Task: estimate the ML-r²SCAN result for amorphous As43Ge25Se32 (remark: a learned potential made the glass).
Answer: low-frequency dielectric constant 13.9

Task: estimate the ML-r²SCAN result for amorphous 66.7In2O3-33.3GeO2 (mol%) (remark: a learned potential made the glass).
Answer: low-frequency dielectric constant 14.8

Task: estimate the ML-r²SCAN result for amorphous Ge20S29Te24Se27 (remark: a learned potential made the glass).
Answer: low-frequency dielectric constant 10.4

Task: estimate the ML-r²SCAN result for amorphous Ti64As36 oxide (remark: a learned potential made the glass).
Answer: low-frequency dielectric constant 18.3